# Properties predicted by machine learning for materials that may not exist

Crystal & Space group & Method & Vibrational free energy at 600 K [meV atom⁻¹] \\
\hline
monoclinic CuSiAg$_{2}$Pb$_{2}$O$_{8}$ & P2$_{1}$, #4 & ML-DFT (r2SCAN) & -87 \\
orthorhombic MnCaO$_{2}$ & Pmna, #53 & ML-DFT (r2SCAN) & -74 \\